At the ML-r2SCAN+rVV10 level, CoSn3 (space group Im-3) shows an imaginary part of the dielectric constant due to interband transitions at 0.75 eV of 36.2.
According to ML-r²SCAN, SnGaRh4La2 (space group R-3m, rhombohedral) has an imaginary part of the dielectric constant due to interband transitions at 0.75 eV of 36.0.
According to ML-r²SCAN, Fr2RbAg2F7 (space group I4/mmm) has an imaginary part of the dielectric constant due to interband transitions at 0.75 eV of 6.5.
According to ML-r²SCAN, CoMnC (space group P21/c, monoclinic) has an imaginary part of the dielectric constant due to interband transitions at 0.75 eV of 41.5.
At the ML-r²SCAN level, BiIrLi2 (space group F-43m, cubic) shows an imaginary part of the dielectric constant due to interband transitions at 0.75 eV of 25.2.
At the ML-r2SCAN+rVV10 level, Ta2GeSb2 (space group R-3m, rhombohedral) shows an imaginary part of the dielectric constant due to interband transitions at 0.75 eV of 28.4.
According to ML-r²SCAN, Sc2Mg5SiB2 (space group R-3m) has an imaginary part of the dielectric constant due to interband transitions at 0.75 eV of 38.6.
At the ML-r2SCAN+rVV10 level, Y4SbS2 (space group Cmcm, orthorhombic) shows an imaginary part of the dielectric constant due to interband transitions at 0.75 eV of 37.0.
According to ML-r²SCAN, InEr3C (space group Pm-3m, cubic) has an imaginary part of the dielectric constant due to interband transitions at 0.75 eV of 17.6.
According to ML-r²SCAN, Co6Nb4Sc2Y (space group Pbcm, orthorhombic) has an imaginary part of the dielectric constant due to interband transitions at 0.75 eV of 39.5.
At the ML-r²SCAN level, Fe5Ti4Hf (space group P4/mmm, tetragonal) shows an imaginary part of the dielectric constant due to interband transitions at 0.75 eV of 14.8.
At the ML-r²SCAN level, RhFe2In4Al6Ca2 (space group Cmmm, orthorhombic) shows an imaginary part of the dielectric constant due to interband transitions at 0.75 eV of 38.7.
According to ML-r²SCAN, InRhCoY (space group F-43m, cubic) has an imaginary part of the dielectric constant due to interband transitions at 0.75 eV of 41.0.
According to ML-r²SCAN, Zn2ZrW (space group P4/mmm, tetragonal) has an imaginary part of the dielectric constant due to interband transitions at 0.75 eV of 32.0.
At the ML-r²SCAN level, S5Pt3 (space group P-62m, hexagonal) shows an imaginary part of the dielectric constant due to interband transitions at 0.75 eV of 5.7.
At the ML-r²SCAN level, Ca2Pt2In (space group C2/c) shows an imaginary part of the dielectric constant due to interband transitions at 0.75 eV of 45.6.
According to ML-r²SCAN, In8AuPd6 (space group R-3, rhombohedral) has an imaginary part of the dielectric constant due to interband transitions at 0.75 eV of 28.8.
According to ML-r²SCAN, Sn26Ga2In4La (space group P63/mmc, hexagonal) has an imaginary part of the dielectric constant due to interband transitions at 0.75 eV of 118.
At the ML-r²SCAN level, PtMg2CaBa (space group P4/mmm, tetragonal) shows an imaginary part of the dielectric constant due to interband transitions at 0.75 eV of 18.1.
According to ML-r²SCAN, Mg5PtIn (space group P4/mmm) has an imaginary part of the dielectric constant due to interband transitions at 0.75 eV of 37.2.
At the ML-r²SCAN level, Ga2Zr9Sc (space group P4/mmm, tetragonal) shows an imaginary part of the dielectric constant due to interband transitions at 0.75 eV of 72.
According to ML-r²SCAN, GaRh3Hf2 (space group P-3m1, trigonal) has an imaginary part of the dielectric constant due to interband transitions at 0.75 eV of 34.6.
At the ML-r²SCAN level, AlMgZr4N2 (space group P-6m2, hexagonal) shows an imaginary part of the dielectric constant due to interband transitions at 0.75 eV of 37.1.
According to ML-r²SCAN, La3SeS2 (space group Immm, orthorhombic) has an imaginary part of the dielectric constant due to interband transitions at 0.75 eV of 5.9.